Values estimated by a neural network.

Within ML-r2SCAN+rVV10, Hg3BeTe4 (I-42m) is found to have an elastic constant C12 of 39 GPa.

CoPd8Sc2 (P3, no. 143) was studied in ML-r²SCAN, where its transport spin polarisation equals 22 %.

Within ML-r2SCAN+U, (NH4)2NaCoF6 (Fm-3m, no. 225) is found to have a ΔE to next VB (same spin) of 0.003 eV.

Within ML-r2SCAN+rVV10, melt-quenched amorphous (SiO2)0.74(GeO2)0.26 (remark: a learned potential made the glass) is found to have an average bond distance of 1.651 angstrom.

Within ML-r²SCAN, Hf3IrLi4O4 (P-6m2) is found to have a magnetic moment of 0.000 μB/atom.

Li2SrZrO4 (P3_121, no. 152) was studied in ML-r²SCAN, where its predicted minimum vertical gap between the valence and conduction bands equals 4.81 eV.

Within ML-HSE06 + spin-orbit coupling, the In0.75Ga0.25As0.1875P0.8125/AlxGa1−xSb (x = 0.25) heterojunction, (001) orientation, at the in-plane lattice constant of GaSb is found to have a predicted band gap of Al0.25Ga0.75Sb of 0.89 eV.

Sc6Mn2Sn (Immm) was studied in ML-r²SCAN, where its R at the reflectance dip equals 44.2 %.

Within ML-r²SCAN, SrIn2O4 (P-3, no. 147) (at a temperature of 300 K) is found to have a frequency at 50% cumulative lattice thermal conductivity of 45.0 cm-1.

Within ML-r²SCAN, Ca3Ir15Bi2 (P4/mmm, no. 123) is found to have a DOS(E_F) of 0.83 per eV per atom.

U3Cu3Ge3IrRh2 (F-43m, no. 216) was studied in ML-r²SCAN, where its reflectivity (633 nm) equals 52.5 %.

Tm2PbTe (I4_1/amd, no. 141) was studied in ML-r²SCAN, where its reflectivity (633 nm) equals 40.7 %.

Mg3Pb9Se4S8 (P2_1/m, no. 11) was studied in ML-r²SCAN, where its elastic constant C33 equals 70 GPa.

Lu2ZnHfO6 (P21/c) was studied in ML-r²SCAN, where its Young modulus equals 192 GPa.

Ti2Ni9Si (P4/mmm, no. 123) was studied in ML-r²SCAN, where its average interband dielectric loss factor ε″ over the 800–2500 nm band equals 47.5.

Within ML-r2SCAN+rVV10 shifted to the HSE06 gap, ThBr2Cl6 (C2/c, no. 15) is found to have a long-wavelength refractive index of 1.90.